Properties predicted by machine learning for real and hypothetical materials (not calculations):

- Ir7Zr (space group #187), Ir_Zr + Zr_Ir antisite pair, charge: 0: ML-r2SCAN total energy change on exchanging the positions of two nearby atoms 1.24 eV